Estimates for ideal, clean interfaces

Compound	Method	Remark	Result
NbAs2(001) (C2/m) on a V3Si(100) (Pm-3n) substrate	ML-r²SCAN+rVV10	-	work of interfacial separation 4 J m-2
ZrIr3(111) (Pm-3m) on a CrSBr(001) (Pmmn) substrate	ML-r²SCAN+rVV10	this method failed a lab check: work of separation	work of interfacial separation 0.58 J m-2
FeAl6(100) (Cmcm) on a Cu2ZnGeSe4(101) (I-42m) substrate	ML-r²SCAN+rVV10	this method failed a lab check: work of separation	work of interfacial separation 1.5 J m-2
TaS3(10-1) (P2_1/m) on a Ca2SiO4(100) (Pnma) substrate	ML-r²SCAN+rVV10	this method failed a lab check: work of separation	work of interfacial separation 0.47 J m-2
F-43m BeS(110) on Fm-3m BaSe(100)	ML-r²SCAN+rVV10	-	work of interfacial separation 0.35 J m-2
MoB(001) (I4_1/amd) on a Ti2C(100) (Fd-3m) substrate	ML-r²SCAN+rVV10	-	work of interfacial separation 4.85 J m-2
Ta2Si(112) (I4/mcm) on a ZnO(11-20) (P6_3mc) substrate	ML-r²SCAN+rVV10	this method failed a lab check: work of separation	work of interfacial separation 2.99 J m-2
Hf(0001) on Si3N4(0001) (α-silicon nitride structure)	ML-r²SCAN+rVV10	this method failed its lab check	work of separation (WoS) 3.4 J m-2
Ru(10-10) (P6_3/mmc) on a KLaO2(0001) (R-3m) substrate	ML-r²SCAN+rVV10	this method failed a lab check: work of separation	work of interfacial separation 0.64 J m-2
V3Si(111) (Pm-3n) on a Zr2InN(0001) (P6_3/mmc) substrate	ML-r²SCAN+rVV10	-	work of interfacial separation 4.16 J m-2
YSi2(11-20) (P6/mmm) on a GeSe(001) (Pnma) substrate	ML-r²SCAN+rVV10	this method failed a lab check: work of separation	work of interfacial separation 0.62 J m-2
C2/m TaTe2(20-1) on Pnma Ni2Ge(001)	ML-r²SCAN+rVV10	-	work of interfacial separation 1.45 J m-2
Cmcm ScSi(010) on Pm-3m TiIr3(110)	ML-r²SCAN+rVV10	-	work of interfacial separation 5.27 J m-2
Ir4Si5(10-1) (P2_1/m) on a HfO2(101) (P4_2/nmc) substrate	ML-r²SCAN+rVV10	this method failed a lab check: work of separation	work of interfacial separation 1.43 J m-2
ScS(100) (Fm-3m) on a Sb2TeSe2(0001) (R3m) substrate	ML-r²SCAN+rVV10	this method failed a lab check: work of separation	work of interfacial separation 0.57 J m-2
Pb(001) on a Li-terminated LiAlO2(101) substrate	ML-r²SCAN+rVV10	this method failed a lab check: a work of adhesion's change between two substrates	work of separation (WoS) 0.35 J m-2